Surrogate-model predictions

According to ML-estimated r²SCAN+rVV10, a R3m MoS2(0001)/P63/mmc AgCoO2(0001) stack has a work of separation (WoS) of 1.07 J/m².

At the ML-estimated r²SCAN+rVV10 level, a F-43m DyNiSb(110)/I-42d CuAlTe2(110) stack shows a work of separation (WoS) of 1.42 J/m².

According to ML-estimated r²SCAN+rVV10, a P-6m2 NbN(10-11)/Pm-3m FeNi3(110) stack has a work of separation (WoS) of 3.92 J/m².

At the ML-estimated r²SCAN+rVV10 level, a Fm-3m NdSe(100)/Fm-3m SrCl2(111) stack (remark: this method failed a lab check: work of separation) shows a work of separation (WoS) of 0.44 J/m².

At the ML-estimated r²SCAN+rVV10 level, P4/nmm BiOBr(001) on R-3m CaCN2(01-12) shows a work of separation (WoS) of 0.28 J/m².

At the ML-estimated r²SCAN+rVV10 level, a P-6m2 ZrTe(10-11)/Pm-3n V3Sb(100) stack shows a work of separation (WoS) of 2.83 J/m².

At the ML-estimated r²SCAN+rVV10 level, R-3m LiCoO2(0001) on Pn-3m Ag2O(110) shows a work of separation (WoS) of 1.68 J/m².

According to ML-estimated r²SCAN+rVV10, the MoB(112)–CuZn(110) interface (remark: this method has passed no lab check, and failed one on pairs that react) has an interfacial cleavage energy of 3.32 J/m².

According to ML-estimated r²SCAN+rVV10, an I4/mcm Hf2Ge(112)/Fm-3m Cu(110) stack has a work of separation (WoS) of 3.79 J/m².

According to ML-estimated r²SCAN+rVV10, a P6/mmm NdGa2(0001)/Pnma Sn2S3(101) stack (remark: this method failed a lab check: work of separation) has a work of separation (WoS) of 2.11 J/m².

According to ML-estimated r²SCAN+rVV10, an I4/mcm Fe2B(101)/Pm-3m BaMoO3(100) stack has a work of separation (WoS) of 2.59 J/m².

According to ML-estimated r²SCAN+rVV10, a Fm-3m YPo(100)/R-3m PdCoO2(01-12) stack has a work of separation (WoS) of 2.29 J/m².